Machine-learning estimates, not calculations

ML-r2SCAN+rVV10 predicts that a rhombohedral Y2C (0001)/fcc Au (111) stack has a work of separation of 3.6 J/m².
ML-r2SCAN+rVV10 predicts that a hexagonal Hf (0001)/tetragonal Cu2CdSnS4 (001) stack (remark: this method failed a lab check: work of separation) has a work of separation of 3.09 J/m².
ML-r2SCAN+rVV10 gives a tetragonal Ag2BaGeS4 (110)/rhombohedral Ba2PCl (0001) stack a work of separation of 0.72 J/m².
ML-r2SCAN+rVV10 predicts that Pm-3m YPd3(100) on Fm-3m Co2MnSi(110) has a work of separation of 3.6 J/m².
ML-r2SCAN+rVV10 predicts that Fm-3m Pd(110) on I-42d AgAlTe2(110) (remark: this method failed a lab check: work of separation) has a work of separation of 2.44 J/m².
ML-r2SCAN+rVV10 gives Re (0001) on top of PtSi (210) (remark: this method has passed no lab check, and failed one on pairs that react) a work of separation of 3.31 J/m².
ML-r2SCAN+rVV10 predicts that a bcc K (111)/CrB-type TaB (111) stack has a work of separation of 1.05 J/m².
ML-r2SCAN+rVV10 gives a rhombohedral Ni3C (01-12)/trigonal Ti3O (10-10) stack a work of separation of 5 J/m².
ML-r2SCAN+rVV10 gives an orthorhombic Ti6Ge5 (011)/hexagonal GaS (0001) stack (remark: this method failed a lab check: work of separation) a work of separation of 0.92 J/m².
ML-r2SCAN+rVV10 gives a hexagonal BaAg5 (0001)/tetragonal TaP (101) stack a work of separation of 2.03 J/m².
ML-r2SCAN+rVV10 predicts that Pnma TlAgTe(001) on P-3m1 MgI2(0001) has a work of separation of 0.18 J/m².
ML-r2SCAN+rVV10 predicts that a cubic TmAu (111)/MAX-phase Zr2InN (0001) stack has a work of separation of 2.82 J/m².
ML-r2SCAN+rVV10 gives P-4m2 HgCdTe2(001) [zincblende (100)] on Pm-3m RbCaF3(100) a work of separation of 0.37 J/m².
ML-r2SCAN+rVV10 gives Fd-3m YPt2(100) on I4/mmm Pa(110) a work of separation of 4.1 J/m².
ML-r2SCAN+rVV10 predicts that a MAX-phase Zr2InN (0001)/α-Ga (111) stack has a work of separation of 3.5 J/m².
ML-r2SCAN+rVV10 predicts that a γ′-Cu3Al (100)/cubic PtAl (110) stack has a work of separation of 3.04 J/m².
ML-r2SCAN+rVV10 gives a hexagonal Co (0001)/bcc V (111) stack a work of separation of 4.7 J/m².
ML-r2SCAN+rVV10 predicts that a hexagonal Zr5Al3C (10-10)/orthorhombic CaTiO3 (010) stack (remark: this method failed a lab check: work of separation) has a work of separation of 2.06 J/m².
ML-r2SCAN+rVV10 predicts that a hexagonal Ta5N6 (0001)/orthorhombic Ni3B (010) stack has a work of separation of 4.49 J/m².
ML-r2SCAN+rVV10 predicts that an orthorhombic FeSe2 (101)/tetragonal AgLaOS (102) stack has a work of separation of 0.82 J/m².
ML-r2SCAN+rVV10 gives La(001) on WO2(100) (tugarinovite structure) (remark: this method has passed no lab check, and failed one on pairs that react) a work of separation of 2.48 J/m².
ML-r2SCAN+rVV10 gives a tetragonal TaO2 (100)/orthorhombic IrGe (011) stack a work of separation of 0.76 J/m².
ML-r2SCAN+rVV10 predicts that a β-Ta2N (11-2-1)/cuprite Cu2O (110) stack (remark: this method failed a lab check: work of separation) has a work of separation of 3.01 J/m².
ML-r2SCAN+rVV10 gives an orthorhombic Co2Si (001)/bcc Cs (110) stack a work of separation of 1.01 J/m².
ML-r2SCAN+rVV10 gives an orthorhombic YGe3 (010)/trigonal Ho2O2Se (0001) stack (remark: this method failed a lab check: work of separation) a work of separation of 1.65 J/m².
ML-r2SCAN+rVV10 gives an orthorhombic RuSb2 (110)/half-Heusler ZrCoBi (110) stack a work of separation of 1.87 J/m².
ML-r2SCAN+rVV10 predicts that a hexagonal NiSb (10-10)/hexagonal Tm (0001) stack has a work of separation of 2.9 J/m².
ML-r2SCAN+rVV10 gives an orthorhombic PbO (100)/TiO2 (101) [P4_2/mnm] stack a work of separation of 0.38 J/m².
ML-r2SCAN+rVV10 gives a rhombohedral Bi (0001)/rhombohedral MoB2 (10-14) stack a work of separation of 1.06 J/m².
ML-r2SCAN+rVV10 predicts that P63mc AlN(11-20) on R-3m LiCoO2(0001) has a work of separation of 1.24 J/m².
ML-r2SCAN+rVV10 predicts that a hexagonal Nb3S4 (10-10)/cubic MgAl2O4 (110) stack (remark: this method failed a lab check: work of separation) has a work of separation of 1.12 J/m².
ML-r2SCAN+rVV10 predicts that a tetragonal MnPd (101)/orthorhombic Ag3Sn (100) stack has a work of separation of 2.35 J/m².